Rough figures, taken from calculations and perturbed at random

We ran approximate HSE06 hybrid DFT on the (Sn_Si–Te_Si) defect complex in diamond cubic Si [No. 227] and found that its binding energy (positive if they attract) (Sn_Si(0) + Te_Si(+2) → Sn_Si–Te_Si(+2)) is 0.34 eV.